Estimates only: a machine-learned model predicted what each named method would give, and no value below is a calculation or measurement. Some random noise has been added.

Note on As on Hf's site next to Mg on Hf's site in HfSiO4 (I41/amd): binding energy (positive if they attract) (between neutral defects) with ML-estimated HSE06 hybrid DFT is about 4.8 eV.
Note that the ML-estimated r2SCAN meta-GGA relaxed film-substrate work of separation for tungsten(110)/silica(111) (α-cristobalite structure) with nitrogen at 10.5 atoms per nm² between film and substrate (remark: not checked against measurements) is 0.03 J/m².
When interstitial scandium complexed with magnesium incorporated on the titanium sublattice (Sc_i–Mg_Ti) in antiferrodistortive SrTiO3 is treated with ML-estimated HSE06 hybrid DFT, the pairing energy for neutral defects (energy released on pairing) is 4.54 eV.
Result for a defect pair of a N dopant on a Si site and a Sc dopant on a Ge site in zincblende Si₀.₅Ge₀.₅ (F4̄3m, No. 216, an ordered alloy), ML-estimated HSE06 hybrid DFT level, binding energy (positive if they attract) (between neutral defects): 3.1 eV.
With the ML-estimated r2SCAN meta-GGA functional, the relaxed work of separation for niobium pentoxide (111) (B-type pentoxide structure) coated with tungsten(110), with sulfur at an areal density of 6.9 nm^-2 at the boundary (remark: not checked against measurements) works out to 0.10 J/m².
Our ML-estimated HSE06 hybrid DFT estimate of the interstitial-to-cluster binding energy for a dopant-vacancy complex of composition N2V in diamond cubic Si (Fd-3m) with a single aluminum interstitial attached (remark: all defects neutral) is about 3.9 eV.
